Machine-learning estimates, not calculations

With estimated r2SCAN+rVV10, we obtain for ScCl3(0001) [R-3] on top of AlN(0001)A [P6_3mc] a work of separation of 1.01 J/m².
Calculations on Cmce P(010) on Pnma YScO3(100) with estimated r2SCAN+rVV10 yield a work of separation of 0.47 J/m².
With estimated r2SCAN+rVV10, we obtain for Ru2Si(001) [Pnma] on top of Ba4Sb2O(001) [I4/mmm] (remark: this method failed a lab check: work of separation) a work of separation of 1.6 J/m².
With estimated r2SCAN+rVV10, we obtain for CuGaO2(01-12) [R-3m] on top of SiSe2(110) [Ibam] a work of separation of 0.41 J/m².